Learned estimates of DFT results for possibly hypothetical materials

With ML-r2SCAN with HSE06's shift, we obtain for amorphous Hf–Ga–O–N (25.8 at.% Hf, 11.1 at.% Ga, 53 at.% O and 10.1 at.% N) (remark: a learned potential made the glass; this method failed a lab check) an estimated E$_{Tauc}$ of 4.09 eV.
With ML-r2SCAN with HSE06's shift, we obtain for amorphous GeSiTeS (atomic ratio Ge:Si:Te:S = 26:16:41:17) (remark: a learned potential made the glass; this method failed a lab check) an estimated E$_{Tauc}$ of 0.82 eV.
Calculations on amorphous Ta–Zr–Ba–O (20.4 at.% Ta, 7.4 at.% Zr, 3.1 at.% Ba and 69 at.% O) with ML-r2SCAN with HSE06's shift (remark: a learned potential made the glass; this method failed a lab check) yield an estimated E$_{Tauc}$ of 4.79 eV.
Calculations on amorphous La–P–O (29.6 at.% La, 7.4 at.% P and 63 at.% O) with ML-r2SCAN with HSE06's shift (remark: a learned potential made the glass; this method failed a lab check) yield an estimated E$_{Tauc}$ of 5.31 eV.
Calculations on TaGeSbP glass (atomic ratio Ta:Ge:Sb:P = 72:3:21:4) with ML-r2SCAN with HSE06's shift (remark: a learned potential made the glass; this method failed a lab check) yield an estimated E$_{Tauc}$ of 2.61 eV.
With ML-r2SCAN with HSE06's shift, we obtain for amorphous GeAsS (atomic ratio Ge:As:S = 24:51:25) (remark: a learned potential made the glass; this method failed a lab check) an estimated E$_{Tauc}$ of 0.96 eV.
Calculations on amorphous Si–Al–Y–O–N (26.4 at.% Si, 8.9 at.% Al, 3.5 at.% Y, 40.3 at.% O and 20.8 at.% N) with ML-r2SCAN with HSE06's shift (remark: a learned potential made the glass; this method failed a lab check) yield an estimated E$_{Tauc}$ of 5.16 eV.
Calculations on amorphous Al53Ta18N16Si13 oxide with ML-r2SCAN with HSE06's shift (remark: a learned potential made the glass; this method failed a lab check) yield an estimated E$_{Tauc}$ of 4.74 eV.